crystal	symmetry	functional	ε2 at 633 nm
Al₃Co₃Si₂	Pmmm	ML-DFT-r2SCAN	14.8
Ca2Ni3PdSr4	P-4m2	ML-DFT-r2SCAN	12.6